Estimated by a model fitted to DFT

Calculations on a pair made of hafnium-site magnesium and interstitial fluorine (Mg_Hf–F_i) in o-hafnium dioxide (Pca2_1, No. 29) with estimated HSE06 hybrid DFT yield a binding energy for Mg_Hf^-1 + F_i^0 ⇌ (Mg_Hf–F_i)^-1 (positive = bound) of 1.43 eV.